compound	space group	theory	theoretical density [g/cm3]
tetragonal SnBiSc	P4/nmm	ML-r²SCAN+rVV10	7.90
Cs2Li2PuO4	C2/m	ML-r2SCAN	6.25
orthorhombic Cs2Au2CdTe2	Ibam	ML-r2SCAN	6.32
tetragonal TiPdIn2	P4/mmm	ML-r2SCAN	8.67